Crystal, Symmetry, Case, Method, Remark, Result
TlBe3GaS5, P1, "Be on Ga's site, in the growth that favours it most", ML-r2SCAN with HSE06 band edges, further charges may be stable, midgap formation energy -0.24 eV
BiAgGe2Se4, Cm, -, ML-r2SCAN and r2SCAN+rVV10, -, high-frequency dielectric constant 19.2
"Ga0.875Al0.125As/GaAs interface, strained to Zn0.75Cd0.25Se (001)", -, -, ML-HSE06 + spin-orbit coupling, this method failed a lab check, conduction band offset of the second layer with respect to the first layer -0.07 eV
Fe5MnB3, I4/m, -, ML-r²SCAN, -, electron-phonon resistivity at 300 K 40.3 micro-ohm cm